Within ML-DFT (r2SCAN), GaAu5 (P4/mmm, tetragonal) is found to have an interband ε2 (3 eV) of 7.52.
TlIn3Ba4 (Pmm2, orthorhombic) was studied in ML-DFT (r2SCAN), where its lowest plasma frequency equals 0.68 eV.
SnHf4La3N6 (P6_3/mmc, hexagonal) was studied in ML-DFT (r2SCAN), where its hydrostatic bulk modulus equals 162 GPa.
NbV6P4 (P-6m2) was studied in ML-DFT (r2SCAN), where its magnetisation equals 0.032 T.